1. orthorhombic AlSr3P3 [Cmce, #64]: ML-r2SCAN and r2SCAN+rVV10 low-frequency dielectric constant 15.2
2. C6H16Cl2N2O3 [P21]: ML-r2SCANh low-frequency dielectric constant 4.34